Within ML-r2SCAN+rVV10, the (110) surface of Hf2TcO6 [P42/mnm] is found to have a valence band maximum below the vacuum level of 6.04 eV.
an orthorhombic CaCs2Se2(010) slab [Ibam] was studied in ML-r2SCAN+rVV10, where its valence band maximum below the vacuum level equals 3.71 eV.
Within ML-DFT-r2SCAN, the (001) surface of P2N6H10S [P21/c] is found to have a valence band maximum below the vacuum level of 5.64 eV.
an orthorhombic TaZr3Ca23RbO32(302) slab [Amm2] was studied in ML-DFT-r2SCAN, where its valence band maximum below the vacuum level equals 4.25 eV.
Within ML-DFT-r2SCAN, the (100) surface of Ca2Zn3N3F [Cmce] is found to have a valence band maximum below the vacuum level of 3.82 eV.
a cubic YLiS2(100) slab [Fd-3m] was studied in ML-DFT-r2SCAN, where its valence band maximum below the vacuum level equals 5.51 eV.
Within ML-r2SCAN+rVV10, the (105) surface of Fr7Ca2Br11 [I4/mmm] is found to have a valence band maximum below the vacuum level of 5.59 eV.
Within ML-DFT-r2SCAN, a triclinic WVS8(110) slab [P1] is found to have a valence band maximum below the vacuum level of 5.28 eV.